Machine-learning estimates for known or invented materials:

## triclinic Na2Tl4CuMo2O14 (P-1), at 300 K
ML-DFT-r2SCAN results
C_V: 2.38 MJ/(m³ K)

## monoclinic KCrSi2O6 (C2/c), at 300 K
ML-r2SCAN+U results
C_V: 2.41 MJ/(m³ K)